Machine-learning estimates:

We ran ML-r²SCAN on orthorhombic Ca3Rb2O4 (space group Ibam, #72) and found that its conduction-band effective mass is 0.45 m_e. We ran ML-r2SCAN+rVV10 with HSE06 band edges on NaCl(110) [Fm-3m] on a CdTe(110) [F-43m] substrate and found that its band offset VBM(NaCl) − VBM(CdTe) is -2.98 eV. We ran ML-HSE06 on a learned potential's paths on vacancy-mediated K self-diffusion in monoclinic KP2 (space group P2_1/c, #14) (path: the easiest) and found that its activation barrier for hopping is 0.41 eV. When a crystalline Zn3HfN4 electrode on a-HfO2 is calculated with ML-r²SCAN (remark: a learned potential made the glass), the unrelaxed W_sep is 2.41 J m⁻². We ran ML-r²SCAN on Fe at infinite dilution in fcc metallic silver and found that its enthalpy of solution from the pure element is 1.23 eV. When the interface of Mg0.875Zn0.125S with Mg0.875Hg0.125S on a (001) GaAs substrate is calculated with ML-HSE06 with spin–orbit coupling (remark: this method failed a lab check), the band offset VBM(Zn0.125Mg0.875S) − VBM(Hg0.125Mg0.875S) is -0.24 eV. We ran ML-r²SCAN on a tetragonal Dy5BS4(001) slab (space group I4/m, #87) and found that its surface energy per unit area is 0.81 J m⁻². When monoclinic TcFe7Nb7Ti8O46 (space group Cm, #8) is calculated with ML-r2SCAN+U and HSE06, the static dielectric constant κ is 33.6. We ran ML-r2SCAN+rVV10 on glassy Te0.51Se0.28Ge0.17Sb0.04 (remark: a learned potential made the glass) and found that its energy of formation from the elements is -0.02 eV/atom. We ran ML-r2SCAN+U+rVV10 on monoclinic In2Mn3F8 (space group C2/m, #12) and found that its m_h is 3.22 m_e. We ran ML-r²SCAN on tetragonal MoWBa2O8 (space group I-4, #82) (at 300 K) and found that its isotopically pure lattice thermal conductivity is 2.31 W m⁻¹ K⁻¹. When the (111) surface of Li2Se (space group Fm-3m) is calculated with ML-r²SCAN, the valence band maximum below the vacuum level is 4.72 eV.